Calculated results with some random noise added

| crystal | space group | case | method | remark | result |
|---|---|---|---|---|---|
| α-quartz SiO2 | - | N-on-O substitution next to Zr substituting for Si | approximate HSE06 | - | complex binding energy with E_F at the valence band's top 1.59 eV |
| α-Al2O3 | - | complex of one Ga atom in place of a host Al atom and a vacant O site at nearest-neighbour separation | approximate HSE06 | - | binding energy (positive if they attract) (Ga_Al(-1) + v_O(0) → Ga_Al–v_O(-1)) 2.2 eV |
| MgO | Fm-3m | 1NN complex of Na occupying one Mg site with Na at a site normally held by Mg | approximate HSE06 | - | pair binding energy (Na_Mg(-1) + Na_Mg(-1) → Na_Mg–Na_Mg(-2)) -0.26 eV |
| Hf0.5Zr0.5O2 in hafnia's polar orthorhombic form, with Hf and Zr in alternate (001) planes | - | nearest-neighbor pair of a Ta_Hf substitution and a C_O substitution | approximate HSE06 | - | binding energy of the complex formed via C_O(-2) + Ta_Hf(+1) → C_O–Ta_Hf(-1) 1.22 eV |
| bixbyite Sc2O3 | - | first-neighbour pair formed by Zr substituting for Sc and Zr occupying one Sc site | approximate HSE06 | - | binding energy (positive if they attract) (Fermi level at the host's own trapped hole's level) -0.31 eV |
| monoclinic HfO2 | - | V_O defect and a single Nb atom replacing Hf on neighbouring sites | approximate HSE06 | - | complex binding energy with E_F at the conduction band's bottom 0.14 eV |
| silicon | - | extra H atom between lattice sites as a nearest neighbour of Sn substituting for Si | approximate HSE06 | - | fixed-charge binding energy for Sn_Si(0) + H_i(+1) → Sn_Si–H_i(+1) 0.39 eV |
| germanium | - | Al_Ge substitutional defect with one Ga atom in place of a host Ge atom as its nearest neighbour | approximate HSE06 | - | equilibrium binding energy at mid-gap -0.54 eV |
| monoclinic ZrO2 | P21/c | complex of a carbon atom occupying an oxygen site and substitutional calcium on the zirconium sublattice | approximate HSE06 | - | energy lowering upon pairing, C_O(+1) + Ca_Zr(-2) → C_O–Ca_Zr(-1) 0.69 eV |
| hexagonal BN | - | Be_B substitutional defect paired with a single N atom replacing B at nearest-neighbour distance | approximate HSE06 | N_B(+2) may not be converged | pair binding energy for a Fermi level at the valence band's top 2.18 eV |
| wurtzite AlN | - | S on N's site next to Si on Al's site | approximate HSE06 | - | neutral complex dissociation energy 1.51 eV |
| 4H-SiC | P63mc | Sc on Si's site next to interstitial F | approximate HSE06 | - | binding energy when E_F lies at the conduction band's bottom 0.42 eV |